Estimates for ideal, clean interfaces

When a hexagonal Y5Ge3(0001)/hexagonal CrSb(0001) stack is calculated with ML-predicted r²SCAN+rVV10, the work of separation is 2.5 J/m².
We ran ML-predicted r²SCAN+rVV10 on Fd-3m Ti2C(100) on P-6m2 TaN(10-10) and found that its work of separation is 2.5 J/m².
When a cubic YSe(100)/L10 NbIr(101) stack is calculated with ML-predicted r²SCAN+rVV10, the work of separation is 2.04 J/m².
When P63mc InN(0001)B on P-3m1 HfS2(0001) is calculated with ML-predicted r²SCAN+rVV10, the work of separation is 0.36 J/m².
We ran ML-predicted r²SCAN+rVV10 on I-4 Ti3Ge(101) on Pm-3m ErMg(110) and found that its work of separation is 2.55 J/m².
We ran ML-predicted r²SCAN+rVV10 on an orthorhombic AgCuS(001)/trigonal CaI2(0001) stack and found that its work of separation is 0.24 J/m².
When a hexagonal Tc(0001)/orthorhombic SrSn(111) stack is calculated with ML-predicted r²SCAN+rVV10, the work of separation is 2.16 J/m².
When a zircon-type GdVO4(100)/rhombohedral KLaO2(0001) stack is calculated with ML-predicted r²SCAN+rVV10, the work of separation is 0.58 J/m².
When a cubic NiAl(111)/monoclinic Nb6C5(110) stack is calculated with ML-predicted r²SCAN+rVV10, the work of separation is 4.09 J/m².
We ran ML-predicted r²SCAN+rVV10 on a cubic ScB12(111)/cubic Ti2C(111) stack and found that its work of separation is 8.55 J/m².
We ran ML-predicted r²SCAN+rVV10 on a cubic YPt3(100)/trigonal SrZn2As2(10-11) stack (remark: this method failed a lab check: work of separation) and found that its work of separation is 1.97 J/m².
When a hexagonal AlB2(10-11)/layered LiNbO2(0001) stack is calculated with ML-predicted r²SCAN+rVV10 (remark: this method failed a lab check: work of separation), the work of separation is 0.82 J/m².
When a L12 HfIr3(100)/pyrite-type RuTe2(100) stack is calculated with ML-predicted r²SCAN+rVV10 (remark: this method failed a lab check: work of separation), the work of separation is 2.89 J/m².
We ran ML-predicted r²SCAN+rVV10 on a hexagonal Hf2S(0001)/cubic NaCl(100) stack (remark: this method failed a lab check: work of separation) and found that its work of separation is 0.45 J/m².
We ran ML-predicted r²SCAN+rVV10 on an orthorhombic Ir2Si(100)/hexagonal Pr(0001) stack and found that its work of separation is 4.22 J/m².
When a monoclinic ZrS3(001)/cuprite Cu2O(110) stack is calculated with ML-predicted r²SCAN+rVV10, the work of separation is 0.83 J/m².
We ran ML-predicted r²SCAN+rVV10 on C2/c Ta6S(001) on Pnma TiSi(110) and found that its work of separation is 4.23 J/m².
We ran ML-predicted r²SCAN+rVV10 on Ir(111) on a BaO-terminated BaTiO3(001) substrate (remark: this method failed a lab check: a work of adhesion's change between two substrates) and found that its work of separation is 0.96 J/m².
When an orthorhombic W2C(101)/orthorhombic Mg2SiO4(100) stack is calculated with ML-predicted r²SCAN+rVV10 (remark: this method failed a lab check: work of separation), the work of separation is 1.8 J/m².
When P-3m1 Co2AlSi2(01-11) on Cmcm TiSi2(010) is calculated with ML-predicted r²SCAN+rVV10, the work of separation is 2.95 J/m².
When a MAX-phase Zr2InN(0001)/tetragonal Ni3P(101) stack is calculated with ML-predicted r²SCAN+rVV10, the work of separation is 4.66 J/m².
When CuPd(110) on PdSi(011) (MnP structure) is calculated with ML-predicted r²SCAN+rVV10 (remark: this method has passed no lab check, and failed one on pairs that react), the work of separation is 3.19 J/m².
We ran ML-predicted r²SCAN+rVV10 on a WC-type MoP(0001)/L12 VIr3(100) stack and found that its work of separation is 6.5 J/m².
We ran ML-predicted r²SCAN+rVV10 on a Td-WTe2(001)/orthorhombic OsAs2(010) stack (remark: this method failed a lab check: work of separation) and found that its work of separation is 0.42 J/m².
We ran ML-predicted r²SCAN+rVV10 on a trigonal CaMg2N2(0001)/β-PbF2(111) stack and found that its work of separation is 0.79 J/m².
We ran ML-predicted r²SCAN+rVV10 on a cubic TaIr3(110)/monoclinic As2Te3(001) stack (remark: this method failed a lab check: work of separation) and found that its work of separation is 3.12 J/m².
We ran ML-predicted r²SCAN+rVV10 on Al(111) on In2O3(0001) (corundum structure) (remark: this method failed a lab check: a work of adhesion's change between two substrates) and found that its work of separation is 2.53 J/m².
We ran ML-predicted r²SCAN+rVV10 on a rhombohedral CaUO4(01-12)/trigonal Ho2O2Se(0001) stack and found that its work of separation is 1.65 J/m².
We ran ML-predicted r²SCAN+rVV10 on a monoclinic NbSe3(10-1)/WC-type MoP(10-10) stack and found that its work of separation is 0.41 J/m².
When I4/mcm Zr2Si(211) on I-4 Zr3Te(110) is calculated with ML-predicted r²SCAN+rVV10, the work of separation is 3.53 J/m².
We ran ML-predicted r²SCAN+rVV10 on a fcc Al(111)/cubic Cs2PtCl6(111) stack (remark: this method failed a lab check: work of separation) and found that its work of separation is 0.56 J/m².
We ran ML-predicted r²SCAN+rVV10 on a cubic Nb3Al2C(100)/tetragonal ZnP2(001) stack (remark: this method failed a lab check: work of separation) and found that its work of separation is 2.14 J/m².